Neural-network predictions for materials that may not exist (not simulated directly)

compound; space group; case; method; remark; result
ML h-BN on a cadmium(0001) electrode; -; -; ML-r2SCAN+rVV10; -; unrelaxed work of separation 0.32 J/m²
YPd₃/zinc sulfide (001); -; -; ML-DFT-r2SCAN; -; interface energy 0.01 J/m²
amorphous In34Se55S11; -; -; ML-r2SCAN with HSE06's shift; "a learned potential made the glass; this method failed a lab check"; predicted Tauc gap 1.42 eV
CoRu₂O₅; P-3m1, No. 164; -; ML-r2SCAN+U; -; mean linear thermal expansion at 300 K 6.7 ppm/K
Co₂GeS₃; Imm2, No. 44; -; ML-DFT-r2SCAN; -; mean linear thermal expansion at 300 K 7.5 ppm/K
K₃MgCl₅; I4/mcm, No. 140; (312)-oriented surface; ML-r2SCAN+rVV10; -; ionization energy 6.23 eV
Zn₂CdTiSe₄; Pmn2₁, No. 31; -; ML-HSEsol; -; static permittivity 9.9
PrGa₄Sb₅; R3m, No. 160; Ga–Pr antisite pair, charge: 0; ML-r2SCAN+rVV10; -; energy to exchange two nearby atoms 1.92 eV
crystalline Nb3Ca on amorphous HfO2 with 2 O/nm² between them; -; -; ML-DFT-r2SCAN; a learned potential made the glass; unrelaxed work of separation 3.32 J/m²
Rb₂BiNpS₄; P2/m, No. 10; (001)-oriented surface, from the bulk band edges; ML-r2SCAN+rVV10; -; ionization energy 1.72 eV
interface between Mg₃Ru and a-HfO₂; -; -; ML-DFT-r2SCAN; "a learned potential made the glass; this method failed a lab check"; effective work function 3.26 eV
SmRh₆Ge₄; P-6m2, No. 187; -; ML-DFT-r2SCAN; -; plasma frequency 3.12 eV
silicon nitride (10-10) (P31c)/lead zirconate (100) (Pbam), coincidence cell 3; -; -; ML-r2SCAN+rVV10 with HSE06 band edges; -; valence offset (film less substrate) -0.56 eV
RaGe₂O₃; C2, No. 5; absolute temperature 300 K; ML-DFT-r2SCAN; -; isotopically pure lattice thermal conductivity 1.76 W/(m K)
Cu₂Si₄HgTe₇S₃; P-1, No. 2; -; ML-DFT-r2SCAN; -; hole mass 1.13 m_e
amorphous SiO₂/HfO₂ with a mixed-oxide dipole layer (75% Sr, 25% Ba); -; -; ML-DFT-r2SCAN; "a learned potential made the glass; this method failed a lab check; the HfO2 is largely crystalline"; threshold shift -1.231 V
a-(SnO₂)₀.₄₄₈(ZnO)₀.₃₃₉(In₂O₃)₀.₁₂₇(Ga₂O₃)₀.₀₈₅; -; -; ML-r2SCAN+rVV10; a learned potential made the glass; formation energy -1.75 eV/atom
a-(SiO₂)₀.₇₅(Ga₂O₃)₀.₂₅; -; -; ML-r2SCAN+rVV10; a learned potential made the glass; formation energy -2.56 eV/atom
Y₅Ir₂Ru₂Pb; C2/m, No. 12; -; ML-DFT-r2SCAN; -; energy of formation -0.58 eV/atom
Fdd2 Y3Ge5(010) on I222 Ag2BaSnS4(001); -; -; ML-r2SCAN+rVV10 with HSE06 band edges; this method failed a lab check; electron barrier 0.67 eV
a-(ZrO₂)₀.₄₃₂(HfO₂)₀.₃₃₃(Nb₂O₅)₀.₁₄₂(Y₂O₃)₀.₀₉₃; -; -; ML-r2SCAN+rVV10; a learned potential made the glass; density 6.34 g/cm³
TiPd₂Au₂; P2₁/m, No. 11; -; ML-DFT-r2SCAN; -; plasma frequency 3.27 eV
CuZn(110) on MgWO4(010) (wolframite structure); -; -; ML-r2SCAN+rVV10 with HSE06 band edges; -; electron barrier 0.96 eV
barium telluride (100) (Fm-3m)/Ba₂Bi₂O₅(100) (P2₁/c); -; -; ML-r2SCAN+rVV10 with HSE06 band edges; -; valence offset (film less substrate) 1.20 eV
LiLu₂CH₃; P6₃/mmc, No. 194; -; ML-DFT-r2SCAN; -; predicted band gap 0.11 eV
amorphous La60Nb32Mo8 oxide; -; -; ML-r2SCAN+rVV10; a learned potential made the glass; formation energy -3.39 eV/atom
interface of aluminum arsenide with In₀.₂₅Ga₀.₇₅As₀.₆₈₇₅P₀.₃₁₂₅, coherently strained to (001)-oriented GaAs; -; -; ML-HSE06+SOC; this method failed a lab check; hole barrier from the first layer into the second -0.50 eV
CsErS₂; C2/c, No. 15; -; ML-DD-RSH-CAM with spin-orbit coupling; 4f levels left out; predicted band gap 4.14 eV
AlAs0.5625Sb0.4375/InP on InP(001); -; -; ML-HSE06+SOC; this method failed a lab check; hole barrier from the first layer into the second 0.40 eV
Zn₃Mo₂O₉(10-2) (P2₁/m)/arsenic telluride (001) (C2/m); -; -; ML-r2SCAN+rVV10 with HSE06 band edges; -; valence offset (film less substrate) -2.39 eV
RbLiThTe₃; Cmcm, No. 63; -; ML-DFT-r2SCAN; -; electronic permittivity by r2SCAN 5.86
Zr₆₉Al₂₆Pt₅ metallic glass (at.%); -; -; ML-DFT-r2SCAN; a learned potential made the glass; formation energy -0.27 eV/atom